Estimates, from a fitted model

Columns: ML-estimated lattice constant a [Å]; ML-estimated bulk modulus [GPa]; ML-estimated polycrystalline Young's modulus [GPa]; ML-estimated thermal conductivity λ [W/(cm K)]; ML-estimated volume per atom [Å³]
F6MnNiRb2 (space group R-3m, #166) 5.771 72 86 0.0250 14.58
Ag2Ba3 (space group R-3, #148) 10.37 17.4 20.1 0.0126 40.8
Ca3KN (space group P63/mmc, #194) 6.013 21.4 21.8 0.275 34.1
YCu0.97Fe0.03 (space group Pm-3m, #221) 3.575 72 90 0.286 20.9
BaCoPr2Se5 (space group I4/mcm, #140) 8.31 54 71 0.0081 26.0
Na0.1K0.9Ag2AsO4 (space group I-42m, #121) 6.44 63 41.1 0.0117 15.34
As11BLiP2Zn (space group P61, #169) 8.52 42.9 65 0.0201 21.9
DyPbZn (space group P63/mmc, #194) 4.502 65 96 0.101 23.7
Ga2GdRh2 (space group P4/nmm, #129) 4.229 124 100 0.208 17.75
Co4NY (space group P6/mmm, #191) 4.750 166 195 0.151 12.47
B4HfPt3 (space group P63/m, #176) 5.618 261 228 0.130 11.11
Co0.34V2.66O4 (space group Fd-3m, #227) 8.61 190 188 0.0477 10.28
CaMo4O12Pd3 (space group Im-3, #204) 8.17 210 206 0.0440 11.06
AgSiTi (space group P63mc, #186) 4.916 125 177 0.0452 15.80
Mn2FeTa0.8Nb0.2O6 (space group R3c) 5.398 165 175 0.0331 11.13
FeOSbTi (space group Fm-3m, #225) 4.315 98 121 0.0499 15.15
CrLaSb (space group F-43m, #216) 4.793 64 75 0.0257 25.2
MnNV (space group P4/nmm, #129) 3.167 192 287 0.208 10.34
AsMo12O40Rb3 (space group Pn-3m, #224) 9.92 54 75 0.0210 14.53
Cd1.9Ag2.1 (space group Fm-3m, #225) 3.910 81 61 1.51 18.38
La12Co4Sb (space group Im-3) 10.69 37.9 42.5 0.0075 29.6
Al3Cl3O6W (space group P63/m, #176) 8.05 50 91 0.0379 15.73
CaTi2Bi2 (space group P-3m1) 4.475 56 73 0.0242 24.8
Ba5BrFe2In2O13Ru (space group P63/mmc, #194) 5.500 106 116 0.0229 15.69